Estimated by a model fitted to DFT

Formula, Space group, Case, Method, Remark, Result
α-alumina, "R-3c, #167", C atom occupying an Al lattice site neighboring a Fe atom occupying an Al lattice site, ML-predicted HSE, shallow levels aren't counted, (+1/0) CTL above the VBM 3.5 eV
aluminum nitride (AlN), -, Be atom occupying an Al lattice site neighboring a Sc atom occupying an Al lattice site, ML-estimated HSE, shallow levels aren't counted, (0/-1) CTL above the VBM 1.04 eV
monoclinic HfO2, P21/c, K on Hf's site next to Sr on Hf's site, ML-predicted HSE, shallow levels aren't counted, (-3/-5) CTL above the VBM 2.58 eV
monoclinic zirconia, -, Fe atom occupying a Zr lattice site neighboring a Sc atom occupying a Zr lattice site, ML-estimated HSE, shallow levels aren't counted, (-1/-2) CTL above the VBM 1.49 eV
α-quartz silica, "P3221, #154", interstitial K neighboring an O interstitial, estimated HSE, shallow levels aren't counted, (+2/+1) CTL above the VBM 0 eV
wurtzite ZnO, P63mc, La on Zn's site next to interstitial Zn, estimated HSE, shallow levels aren't counted, (+3/+1) CTL above the VBM 2.25 eV
cubic Sc2O3, Ia-3, Sn on Sc's site next to Sr on Sc's site, ML-predicted HSE, shallow levels aren't counted, (+1/0) CTL above the VBM 0.59 eV
4H-silicon carbide, "P63mc, #186", Si antisite on the C site neighboring a Zn atom occupying a C lattice site, ML-estimated HSE, shallow levels aren't counted, (+2/+1) CTL above the VBM 0.57 eV